monolayer MoSi2N4 on TaC(100) | ML-r2SCAN+rVV10 | unrelaxed work of separation 0.48 J/m²
Sr2In2O5 [C2/m], strontium-site praseodymium | ML-r2SCAN with HSE06 band edges (remark: further charges may be stable; 4f levels left out) | transition level above valence band (+1/0) 3.02 eV
Sr4Ag2Si [R-3m] | ML-r²SCAN | plasma frequency 2.28 eV
P15S2 [P1], (001) surface | ML-r²SCAN | ionization potential 5.17 eV
Tb2MgZrO6 [P21/c] | ML-HSE06 | electronic permittivity 3.93
SrO-La2O3 glass (molar ratio 78:22) | ML-r2SCAN+rVV10 (remark: a learned potential made the glass) | formation energy -3.16 eV/atom
Os(0001) bonded to WO3(−101) | ML-r2SCAN+rVV10 with HSE06 band edges | electron barrier 0.07 eV
BaPbZr2S6 [P21/m] | ML-r2SCAN+rVV10 | electron effective mass 0.67 m_e
Ga(010) bonded to Ti-terminated CaTiO3(010) | ML-r2SCAN+rVV10 with HSE06 band edges | electron barrier 0.35 eV
Tb2Au5O3 [P4/mbm] | ML-r²SCAN | plasma frequency 3.68 eV
junction between BaHf0.5Sn0.5O3 and SrZrO3 on a (001) SrTiO3 substrate | an ML model of a dielectric-dependent hybrid with spin–orbit coupling (remark: this method failed a lab check) | hole barrier from the first layer into the second -0.07 eV
MoPt2Si3 [Pmc21], (021) surface | ML-r²SCAN | surface energy 1.89 J/m2